# Estimates from a network trained on simulations for known or invented materials

With ML-r2SCAN+rVV10, we obtain for amorphous Zr46Ti33Si21 oxide (remark: a learned potential made the glass) a Young's modulus of 114 GPa.

Calculations on N$_{\mathrm{Te}}$ in tetragonal Ga$_{2}$GeTe (I$\bar{4}$2d) with ML-r2SCAN+rVV10 with HSE06 band edges (remark: further charges may be stable) yield a transition level above valence band (0/-1) of 0.00 eV.

With ML-r2SCAN, we obtain for the (1-34) surface of Sr3CeVSn7O21 (P1) (from the bulk band edges) an ionization potential of 5.17 eV.

Calculations on orthorhombic TiPtVO$_{6}$ (Fmmm) (at 300 K) with ML-r2SCAN+U yield an isotopically pure lattice thermal conductivity of 11.7 W/(m K).